Properties predicted by machine learning for real and hypothetical materials (not simulated directly):

ML-DFT (r2SCAN) run on MnCaNb6 (space group #139) finished: plasma energy = 3.74 eV
ML-r2SCAN, from the Fermi surface run on GaIrBa (space group #129) finished: ⟨ħω_p⟩ = 1.33 eV
ML-DFT (r2SCAN) run on Ta3Te (space group #82) finished: plasma energy = 1.65 eV
ML-DFT (r2SCAN) run on PtCuTe2 (space group #12) finished: plasma energy = 4.36 eV
ML-DFT (r2SCAN) run on MgZr2Si3 (space group #2) finished: plasma energy = 2.47 eV
ML-DFT (r2SCAN) run on Mn2Ni9In (space group Amm2) finished: plasma energy = 4.81 eV
ML-DFT (r2SCAN) run on Pt2RhAs4P2 (space group #61) finished: plasma energy = 2.38 eV
ML-DFT (r2SCAN) run on In11MgMn (space group #12) finished: plasma energy = 4.98 eV
ML-DFT (r2SCAN) run on CuPd2Ba3 (space group #62) finished: plasma energy = 1.66 eV
ML-DFT (r2SCAN) run on Ir3Y2Si (space group #166) finished: plasma energy = 4.40 eV
ML-DFT (r2SCAN) run on Ti4Fe3Ge5 (space group Amm2) finished: plasma energy = 1.81 eV
ML-r2SCAN, from the Fermi surface run on GeCr (space group #74) finished: ⟨ħω_p⟩ = 2.46 eV
ML-r2SCAN+rVV10, from the Fermi surface run on RhNi8S8 (space group #225) finished: ⟨ħω_p⟩ = 2.69 eV
ML-DFT (r2SCAN) run on RhIrMo3AlTa13Zr (space group #160) finished: plasma energy = 3.09 eV
ML-DFT (r2SCAN) run on Ga4In2Zn2Mg24Ge (space group #5) finished: plasma energy = 4.20 eV
ML-r2SCAN+rVV10 run on PbLa4Te5 (space group #87) finished: plasma energy = 3.12 eV
ML-DFT (r2SCAN) run on IrRuNiV (space group #166) finished: plasma energy = 4.36 eV
ML-DFT (r2SCAN) run on Ca2Pd2Rh (space group Immm) finished: plasma energy = 3.80 eV
ML-DFT (r2SCAN) run on SnAl2Ru3 (space group #123) finished: plasma energy = 6.43 eV
ML-DFT (r2SCAN) run on Cr2GeMo6Ru3 (space group #97) finished: plasma energy = 3.11 eV
ML-DFT (r2SCAN) run on InLa2 (space group #12) finished: plasma energy = 2.44 eV
ML-DFT (r2SCAN) run on Ni7CoAl3La4 (space group #8) finished: plasma energy = 2.28 eV
ML-DFT (r2SCAN) run on Pt7Ac3As4 (space group #12) finished: plasma energy = 2.62 eV
ML-DFT (r2SCAN) run on silver indium selenide (space group #166) finished: plasma energy = 1.36 eV